ML-r²SCAN, from the Fermi surface predicts that the Co-Mn-Ga compound Co2MnGa (Fm-3m) has a ⟨ω_p⟩ of 3.31 eV.
ML-r²SCAN+rVV10 gives glassy Ag32As68 (remark: a learned potential made the glass) an E_form of 0.15 eV atom⁻¹.
ML-r²SCAN+rVV10 gives a (111)-oriented surface of Ru11ReO48 (ruthenium rhenium oxide) (P1) an ionization potential (IP) of 7.72 eV.
ML-r²SCAN predicts that TiGdLi2HO5 (P-1) has a hole effective mass of 4.8 m₀.
ML-r²SCAN predicts that a largely disordered PbTi/amorphous ZrO2 stack (remark: a learned potential made the glass) has a W_sep (unrelaxed) of 1.92 J/m^2.
ML-r²SCAN gives the Mg-Au compound Mg7Au (Fm-3m) a shear modulus of elasticity of 21.7 GPa.
ML-r²SCAN+rVV10 with HSE06 band edges predicts that Mg on the Cu site in P-MoCu2S4 (optimal growth conditions for forming the defect) (remark: further charges may be stable) has a midgap formation energy of 1.99 eV.
ML-RPBE gives HgCu2Fe2ZnS6 (100) (C2/c) a RPBE E_ad(OH) of 0.84 eV.
ML-r²SCAN predicts that Bi4MnS7 (bismuth manganese sulfide) (C2/m) has a predicted band-gap energy of 1.07 eV.
ML-r²SCAN gives La20Al3Zn2Ga3Cu2 (C2/m) a plasma frequency of 1.67 eV.
ML-r²SCAN gives a Ru3Sb/amorphous ZrO2 stack, with 2 interfacial O atoms per nm² (remark: a learned potential made the glass) a W_sep (unrelaxed) of 1.61 J/m^2.
ML-HSE06 gives Al8BC6N (P21) a predicted band-gap energy of 2.36 eV.